Approximate values: calculated results with some random noise added.

[approximate HSE06 (VASP, unrelaxed)] The shift of the electron barrier for P substituting for Si in plane 5 (site 8, 4 Si neighbors) at the a-Ti0.50Si0.50/Si interface, wide sample 1 is about -0.3 eV.
Entry for the Si/amorphous Co0.50Si0.50 interface (sample 2) with P in place of Si at site 1 of layer 1 (neighboring atoms: 1 Co and 3 Si): approximate r2SCAN (VASP, relaxed) shift of the electron barrier = -0.26 eV.
System: interstitial In in the amorphous film of an a-Ti0.50Si0.50/Si contact (site 1, 3 Ti and 7 Si neighbors, sample 7); functional: approximate r2SCAN (VASP, relaxed, spin orbit: False); shift of the electron barrier: about 0.11 eV.
For the shift of the electron barrier of a-Ti0.33Si0.67/Si interface model 1 with As_Si in plane 2 (site 1, 4 Si in the first shell), approximate r2SCAN (VASP, relaxed) yields -0.28 eV.
Note that the approximate HSE06 + spin-orbit coupling shift of the electron barrier for sample 13 of Si0.5Ge0.5 contacted by amorphous Ti0.50(Si,Ge)0.50 with the Si atom at site 2 of plane 3 (adjacent to 1 Ge and 3 Si) replaced by Ga is about 0.4 eV.
Based on approximate HSE06 + spin-orbit coupling, the shift of the electron barrier for Ga for Si in plane 1 (site 1, with 1 Ge and 3 Si as neighbours) at a contact of amorphous Ti0.33(Si,Ge)0.67 on Si0.5Ge0.5, sample 3 is estimated at 0.4 eV.
For reference, the approximate r2SCAN (Ansatz, on VASP's structure) shift of the electron barrier for the Si/amorphous Ti0.50Si0.50 interface (sample 15) with B in place of Si at site 3 of layer 1 (neighboring atoms: 2 Ti and 3 Si) is about 0.0 eV.
With exchange and correlation described by approximate r2SCAN (Ansatz, on VASP's structure), the shift of the electron barrier for P substituting for Si in plane 5 (site 8, 4 Si neighbors) at the a-Ti0.50Si0.50/Si interface, wide sample 1 is -0.27 eV.
